Calculated results with some random noise added

compound & symmetry & case & theory & remark & result \\
\hline
alpha-quartz SiO2 & - & complex formed by substitutional boron on the silicon site and substitutional carbon on the oxygen site (BSi–CO) & approximate hybrid DFT (HSE06) & - & binding energy (isolated defects minus complex) for neutral defects 4.43 eV \\
ordered Hf0.5Zr0.5O2 & Pc & complex formed by substitutional aluminum on the zirconium site and substitutional titanium on the hafnium site (AlZr–TiHf), chemically ordered alloy & approximate hybrid DFT (HSE06) & the host may rearrange around Al_Zr–Ti_Hf(+1) & binding energy (isolated defects minus complex) for Al_Zr^0 + Ti_Hf^+ -> (Al_Zr-Ti_Hf)^+ 0.31 eV \\
beta-Ga2O3 & C2/m & C on O's site next to Fe on Ga's site & approximate hybrid DFT (HSE06) & - & binding energy (isolated defects minus complex) for neutral defects 0.1 eV \\
α-Al2O3 & R-3c & complex formed by substitutional lanthanum on the aluminum site and substitutional titanium on the aluminum site (LaAl–TiAl) & approximate hybrid DFT (HSE06) & - & binding energy (isolated defects minus complex) for La_Al^0 + Ti_Al^- -> (La_Al-Ti_Al)^- 0.42 eV \\
diamond cubic Si & - & complex formed by substitutional tin and cobalt in an interstitial position (Sn_Si–Co_i) & approximate hybrid DFT (HSE06) & - & binding energy (isolated defects minus complex) for Sn_Si^0 + Co_i^+ -> (Sn_Si-Co_i)^+ 0.37 eV \\
2H-AlN & - & complex formed by the nitrogen vacancy and hydrogen in an interstitial position (V_N–H_i) & approximate hybrid DFT (HSE06) & - & binding energy (isolated defects minus complex) for neutral defects 2.77 eV \\
zinc-blende InP & F-43m & complex formed by substitutional tin on the indium site and substitutional tin on the indium site (SnIn–SnIn) & approximate hybrid DFT (HSE06) & - & binding energy (isolated defects minus complex) for Sn_In^+ + Sn_In^+ -> (Sn_In-Sn_In)^2+ -0.35 eV \\
wurtzite GaN & P63mc & B on Ga's site next to interstitial Ga & approximate hybrid DFT (HSE06) & the host may rearrange around B_Ga–Ga_i(-1) & binding energy (isolated defects minus complex) for B_Ga^0 + Ga_i^+ + 2 e⁻ -> (B_Ga-Ga_i)^- 3.65 eV \\
wurtzite ZnO & - & complex formed by substitutional indium on the zinc site and substitutional lithium on the zinc site (InZn–LiZn) & approximate hybrid DFT (HSE06) & Li_Zn probably holds its hole too weakly here & binding energy (isolated defects minus complex) for Fermi level at the conduction band minimum 0.34 eV \\
cubic diamond (C) & - & complex formed by interstitial carbon and hydrogen in an interstitial position (C_i–H_i) & approximate hybrid DFT (HSE06) & - & binding energy (isolated defects minus complex) for Fermi level in the middle of the gap 4.01 eV \\
zinc-blende Si0.5Ge0.5 & - & complex formed by substitutional arsenic on the silicon site and substitutional phosphorus on the germanium site (AsSi–PGe), chemically ordered alloy & approximate hybrid DFT (HSE06) & As_Si–P_Ge can rearrange into a lower defect & binding energy (isolated defects minus complex) for As_Si^+ + P_Ge^+ + 2 e⁻ -> (As_Si-P_Ge)^0 0.33 eV \\
2H-MoS2 & P63/mmc & W on Mo's site next to a vacancy of Mo & approximate hybrid DFT (HSE06) & - & binding energy (isolated defects minus complex) for W_Mo^0 + V_Mo^- -> (W_Mo-V_Mo)^- -0.08 eV \\